crystal, space group, case, theory, result
TaMnO₄, "I4₁md, No. 109", "neutral vacant Mn site (Va_Mn), at the Mn-rich extreme", ML-r2SCAN+U, E_form 6.53 eV
RhPdTe₆, "R-3, No. 148", -, ML-r2SCAN meta-GGA, estimated band gap 0.00 eV
Fe₃Hg, "Pm-3n, No. 223", -, ML-r2SCAN meta-GGA, B0 133 GPa
La₂Nb₂O₅S₂, "I4/mmm, No. 139", (001)-oriented surface, ML-r2SCAN meta-GGA, γ_surf 0.38 J/m²
Cu₄Ga₂O, "I4/mmm, No. 139", -, ML-r2SCAN meta-GGA, G 36.8 GPa
TiC(100)/PtS₂ monolayer junction, -, -, ML-r2SCAN+rVV10, energy per unit area to separate the interface into unrelaxed slabs 0.69 J/m²
AlGaSb₂(001) covered by TaMoN, -, -, ML-r2SCAN meta-GGA, γ_int 0.41 J/m²
Li₂CeAgBi₂, "P-3m1, No. 164", at a temperature of 300 K, ML-r2SCAN meta-GGA, κL (isotopically pure) 2.01 W/(m K)